Estimates for ideal, clean interfaces

Within surrogate r2SCAN+rVV10, La(001) on LiCl(110) (rock salt structure) (remark: this method failed a lab check: a work of adhesion's change between two substrates) is found to have a work of separation W$_{sep}$ of 0.5 J/m2.
Within surrogate r2SCAN+rVV10, CuAu(101) on YTaO4(−111) (M′-fergusonite structure) (remark: this method failed a lab check: a work of adhesion's change between two substrates) is found to have a work of separation W$_{sep}$ of 0.8 J/m2.